Within ML-r2SCAN+rVV10 with HSE06 band edges, Fm-3m BaS(100) on Imma Zn2SnO4(010) [spinel (110)] is found to have a valence offset (film less substrate) of 0.88 eV.